Calculated results with some random noise added

Task: estimate the approximate DFT-HSE06 result for a germanium divacancy (V_Ge–V_Ge) in zincblende GeSi (F-43m, No. 216) (an ordered alloy) (remark: v_Ge–v_Ge(0) can rearrange into a lower defect; v_Ge–v_Ge(-1) can rearrange into a lower defect).
Answer: transition level above valence band (0/-1) 0.03 eV

Q: What does approximate DFT-HSE06 give for a hydrogen–calcium defect pair (H_i–Ca_Al) in alpha-Al2O3?
A: The transition level above valence band (+2/+1) is 0.01 eV.

Q: What does approximate DFT-HSE06 give for a vacancy–tin defect pair (V_Ga–Sn_In) in GaInO4Zn (P2/m, No. 10) (an ordered alloy) (remark: Sn_In–v_Ga(+3) can rearrange into a lower defect; the host may rearrange around Sn_In–v_Ga(+3); Sn_In–v_Ga(+2) can rearrange into a lower defect; the host may rearrange around Sn_In–v_Ga(+2))?
A: The transition level above valence band (+3/+2) is 0.71 eV.